# Values estimated by a neural network for real and hypothetical materials

| Crystal | Symmetry | Case | Method | Remark | Result |
|---|---|---|---|---|---|
| Ac<sub>6</sub>MoO<sub>12</sub> | R-3 | Vac<sub>O</sub>, defect formation energy minimized over growth conditions | ML-r²SCAN with HSE06 band edges | further charges may be stable | midgap formation energy -0.83 eV |
| CaAl<sub>2</sub>Cd<sub>2</sub>Te<sub>4</sub>S<sub>2</sub> | P-1 | S<sub>Ca</sub>, defect formation energy minimized over growth conditions | ML-r²SCAN with HSE06 band edges | further charges may be stable | midgap formation energy 1.64 eV |
| Sc<sub>3</sub>IrO<sub>6</sub> | R-3 | Na<sub>i</sub> | an ML model of the study of a defect (r²SCAN, against HSE06's band edges) | further charges may be stable | defect formation energy E<sub>f</sub> (E<sub>F</sub> at midgap, most favorable chemical potentials) 3.78 eV |
| MgCdSi2P4 | I-4 | In on Cd's site, in the growth that favours it most | ML-r²SCAN with HSE06 band edges | further charges may be stable | midgap formation energy -0.15 eV |